Within ML-r²SCAN, MgAl11Nb3O24 [Cm] is found to have a predicted electronic band gap of 0.9 eV.
Within ML-r²SCAN, amorphous Si50Y39Al11 oxide (remark: a learned potential made the glass) is found to have an ε_s of 10.